Neural-network predictions for possibly hypothetical materials (not simulated directly)

When the (110) surface of Cu4HfSe4 [I-42m] is calculated with ML-r2SCAN+rVV10, the IP is 5.17 eV.
We ran ML-hybrid DFT (HSE06) on BaHo2MgGa3O9 [C2/c] (remark: 4f levels left out) and found that its estimated E_gap is 1.95 eV.
When a neutral O vacancy (VO) in Y(SeO3)F [P21/m] (at the O-rich extreme) is calculated with ML-DFT (r2SCAN), the formation enthalpy is 2.97 eV.
We ran ML-DFT (r2SCAN) on ordered W0.5Mo0.5Cr [P4/mmm] and found that its E_form is 0.17 eV/atom.
We ran ML-hybrid DFT (HSE06) on KAl11Sb8Te6S7 [P-1] and found that its estimated E_gap is 1.62 eV.
We ran ML-r2SCAN with HSE06 band edges on 4H-SiC (0001) with a MoIr overlayer (remark: this method failed a lab check) and found that its ΦBn is 1.58 eV.
When a-Zr0.48Ga0.45Si0.07O1.775 is calculated with ML-r2SCAN+rVV10 (remark: a learned potential made the glass), the energy of formation is -2.93 eV/atom.
We ran ML-HSE06+SOC on an AlAs0.875P0.125/In0.25Al0.25Ga0.5As0.8125Sb0.1875 heterostructure, strained to AlP (001) (remark: this method failed a lab check) and found that its barrier height for electrons going from AlAs0.875P0.125 to In0.25Al0.25Ga0.5As0.8125Sb0.1875 is 0.17 eV.
When substitutional S on the Cl site (SCl) in CdC4N2H4Cl2 [C2/m] is calculated with ML-hybrid DFT (HSE06) (remark: further charges may be stable), the transition level ε(0/+) measured from the VBM is 1.61 eV.
We ran ML-r2SCAN+rVV10 with HSE06 band edges on substitutional Yb on the Gd site (YbGd) in GdSiS3 [P21/c] (growth conditions giving the lowest defect formation energy) (remark: further charges may be stable) and found that its defect formation energy with EF halfway between the VBM and CBM is 0.09 eV.
We ran ML-rev-vdW-DF2 on BrO2 [P21/m] and found that its estimated E_gap is 0.91 eV.
When Ca(111) on GaPO4(01−12) (berlinite structure) is calculated with ML-r2SCAN+rVV10 (remark: this method failed a lab check), the work of separation is 2.53 J m⁻².